These calculated values have been blurred a little, so none is exact.

According to approximate HSE06, the E$_{bind}$ (energy cost of separating the pair) for Fermi level in the middle of the gap for a complex of Si-site Sc and Si-site Ga in 4H-carborundum equals -0.57 eV.
For a Σ5(310) grain boundary in Cu with C in hole 1 and O for its roomy atom and its tight atom taken out, the mean segregation energy ΔE$_{seg}$ per point defect expected from approximate r2SCAN (VASP, on a learned potential's structure, cutoff ev: 450, mesh ang: 32) is -0.83 eV.
What does approximate r2SCAN give for the grain-boundary segregation free energy ΔG$_{seg}$ of Rh-doped Ru at 900 K? -0.01 eV.
This section concerns substitutional Cd on the Al, Ga or In site at the In$_{0.5}$Al$_{0.5}$As/In$_{0.5}$Ga$_{0.5}$As(001) heterointerface (areal density 0.72 × 10¹⁴ cm⁻²), whose segregation energy from bulk In$_{0.5}$Al$_{0.5}$As in approximate r2SCAN is -0.2 eV.
We consider an interfacial As_Ge or As_Si defect in the Si$_{0.75}$Ge$_{0.25}$/Si(110) heterostructure (areal density 0.6 × 10¹⁴ cm⁻²) (remark: the alloy is an ordered stand-in), for which the approximate r2SCAN segregation energy relative to bulk silicon is -0.08 eV.
We report the approximate PBE0 E$_{bind}$ (energy cost of separating the pair) for $\mathrm{V_{O}}^{••}$ + $\mathrm{H_{i}}^{•}$ ⇌ ($\mathrm{V_{O}}$–$\mathrm{H_{i}}$)$^{•••}$ for a complex of a H interstitial and a vacancy on the O sublattice in hexagonal germanium oxide (remark: v_O–H_i(+3) may not be converged) as about -0.96 eV.
In the approximate r2SCAN description of B replacing Ga or In at the interface of In$_{0.5}$Ga$_{0.5}$As grown on InP(001) (areal density 0.72 × 10¹⁴ cm⁻²), the segregation energy from bulk In$_{0.5}$Ga$_{0.5}$As is about -0.29 eV.
Evaluating the conduction band lineup (BN measured from SnO) for the BN/SnO vdW heterojunction with approximate r2SCAN+rVV10 with HSE06 band edges gives about 1.21 eV.
The approximate r2SCAN functional places the three-dimensional diffusion barrier (upper limit) for Na migration by the interstitial mechanism in GaN (P63mc, wurtzite, charge +1) at 2.5 eV.
For the HfSe$_3$/ZrS$_2$ vdW heterojunction, the conduction band lineup (HfSe$_3$ measured from ZrS$_2$) expected from approximate r2SCAN+rVV10 with HSE06 band edges is about 0.72 eV.
Turning to a complex of a vacancy on the O sublattice and La-site Zr in hexagonal lanthanum(III) oxide, the approximate HSE06 metastable (1−/2−) defect level above the top of the valence band amounts to about 4.65 eV.
In approximate r2SCAN, the segregation energy from bulk Al$_{0.5}$Ga$_{0.5}$As associated with Zn replacing Al or Ga at the interface of Al$_{0.5}$Ga$_{0.5}$As grown on GaAs(001) (areal density 0.78 × 10¹⁴ cm⁻²) is -0.15 eV.
Method: approximate HSE06; property: E$_{bind}$ (energy cost of separating the pair) for Fermi level in the middle of the gap; structure: a complex of O-site N and Y-site Ge in cubic yttrium(III) oxide; value: about 1.20 eV.
In the case of a complex of Ga-site Cd and Ga-site B in wurtzite gallium(III) nitride, the E$_{bind}$ (energy cost of separating the pair) for $\mathrm{B_{Ga}}^{×}$ + $\mathrm{Cd_{Ga}}$′ ⇌ ($\mathrm{B_{Ga}}$–$\mathrm{Cd_{Ga}}$)′ from approximate r2SCAN is about 0.41 eV.
